Machine-learning estimates, not calculations

Calculations on the LaH2(111) [Fm-3m]/AgGaSe2(110) [I-42d] interface with ML-estimated r2SCAN+rVV10 (remark: this method failed a lab check: work of separation) yield a work per unit area to separate the interface into two free surfaces of 1.51 J/m². With ML-estimated r2SCAN+rVV10, we obtain for the ScGe(010) [Cmcm]/Ru5Si3(010) [Pbam] interface a work per unit area to separate the interface into two free surfaces of 3.58 J/m². Calculations on the Ti3O(10-11) [P-31c]/SrCO3(101) [Pnma] interface with ML-estimated r2SCAN+rVV10 (remark: this method failed a lab check: work of separation) yield a work per unit area to separate the interface into two free surfaces of 1.22 J/m². With ML-estimated r2SCAN+rVV10, we obtain for P6/mmm NbAu2(10-10) on Fd-3m Bi2Ru2O7(111) a work per unit area to separate the interface into two free surfaces of 4.13 J/m². With ML-estimated r2SCAN+rVV10, we obtain for the Cr5B3(001) [I4/mcm]/KF(100) [Fm-3m] interface (remark: this method failed a lab check: work of separation) a work per unit area to separate the interface into two free surfaces of 0.37 J/m². Calculations on the Cu(100) [Fm-3m]/Fe4N(111) [Pm-3m] interface with ML-estimated r2SCAN+rVV10 yield a work per unit area to separate the interface into two free surfaces of 3.47 J/m². With ML-estimated r2SCAN+rVV10, we obtain for the Hf2Si(211) [I4/mcm]/MgO(100) [Fm-3m] interface (remark: this method failed a lab check: work of separation) a work per unit area to separate the interface into two free surfaces of 1.12 J/m². With ML-estimated r2SCAN+rVV10, we obtain for the KYS2(10-14) [R-3m]/BaF2(110) [Fm-3m] interface a work per unit area to separate the interface into two free surfaces of 0.78 J/m². With ML-estimated r2SCAN+rVV10, we obtain for P63/mmc Dy(10-10) on R-3m Sr3P2O8(0001) (remark: this method failed a lab check: work of separation) a work per unit area to separate the interface into two free surfaces of 0.94 J/m². With ML-estimated r2SCAN+rVV10, we obtain for R-3m KErTe2(0001) on P-6m2 InSe(0001) a work per unit area to separate the interface into two free surfaces of 0.19 J/m². Calculations on the Cu(110) [Fm-3m]/Rb2CaH4(001) [I4/mmm] interface with ML-estimated r2SCAN+rVV10 (remark: this method failed a lab check: work of separation) yield a work per unit area to separate the interface into two free surfaces of 0.82 J/m². With ML-estimated r2SCAN+rVV10, we obtain for the VH2(110) [Fm-3m]/NbIr(110) [P4/mmm] interface a work per unit area to separate the interface into two free surfaces of 4.31 J/m².